None of the values below was calculated or measured; each is a machine-learned estimate of what the named method would yield. Some random noise has been added.

ML-predicted HSE06 hybrid DFT binding energy of the added interstitial for the Ru_i defect added to a vacancy whose nearest neighbours include two C in diamond cubic Si (Fd-3m) (remark: all defects neutral): 3.6 eV.
The ML-predicted HSE06 hybrid DFT data give the binding energy (positive if they attract) (between neutral defects) for the (Cr$_{\mathrm{Ge}}$ + S$_{\mathrm{i}}$) complex in diamond-cubic Ge as 1.0 eV.
The ML-predicted r2SCAN meta-GGA prediction for the separation energy per unit area (after relaxation, impurity kept on the side that minimizes the energy) of the interface between Pt(001) and Li₂O(110) containing chlorine at a coverage of 1/4 ML (remark: not checked against measurements) is 0.3 J/m^2.
Question: For Cu(111) bonded to WO₃(010) with a sheet density of 2.7e14 hydrogen atoms per cm² in between (remark: not checked against measurements), what is the relaxed interfacial work of separation in ML-predicted r2SCAN meta-GGA? Answer: 0.5 J/m^2.
For a substitutional bismuth atom at the buried interface of Re (hcp)-covered SiGe(110) (remark: an idealized interface), we find the ML-predicted r2SCAN meta-GGA interface segregation energy (lowest-energy interface site minus semiconductor bulk site) to be -1.4 eV.
The entry for Hf at an interstitial site neighboring Br on the O site in rutile TiO2 (P42/mnm, No. 136) records the ML-predicted HSE06 hybrid DFT binding energy for neutral pair from neutral constituents (isolated defects minus complex) as -0.6 eV.
Within the ML-predicted HSE06 hybrid DFT approximation, the binding energy Eb (energy cost of separating the pair) for neutral defects for a pair made of a substitutional Se impurity at the Sb site and a Pt interstitial in GaSb takes the value about 0.0 eV.
